Estimates for ideal, clean interfaces

estimated r2SCAN+rVV10 run on HoRh(110) grown on Rh2S3(001) (remark: this method failed a lab check: work of separation) finished: work of interfacial separation = 3 J/m²
estimated r2SCAN+rVV10 run on Cr3C(001) grown on CaSb2O6(10-11) (remark: this method failed a lab check: work of separation) finished: work of interfacial separation = 3.4 J/m²